Machine-learning estimates for materials that may not exist (not first-principles results)

crystal & symmetry & functional & longitudinal wave velocity [km/s] \\
\hline
MgZn3Ga3Sn2Rh2 & P-6m2, no. 187 & ML-r²SCAN & 4.31 \\
Sc4Pt3Cu & Pm & ML-r²SCAN & 4.25 \\
Al2VCrRh4 & Ima2, no. 46 & ML-r²SCAN & 6.14 \\
Ce2Te4O11Br2 & P-1, no. 2 & ML-r²SCAN & 3.17 \\
Al7As2P4Pd7 & P4/mmm, no. 123 & ML-r²SCAN & 5.44 \\
SnTeS & C2/m, no. 12 & ML-r2SCAN+rVV10 & 2.99 \\
HfZr2C3 & Immm, no. 71 & ML-r²SCAN & 7.52 \\
Pd(BF4)F & P4/n, no. 85 & ML-r²SCAN & 3.87 \\
KMg9Au3 & C2/m, no. 12 & ML-r²SCAN & 3.74 \\
SrNi4Ag & Cmmm & ML-r²SCAN & 4.79 \\
Th8Bi5 & R-3m, no. 166 & ML-r²SCAN & 3.16 \\
Ba5Li2Tl3Sb5 & I-42d, no. 122 & ML-r²SCAN & 2.99 \\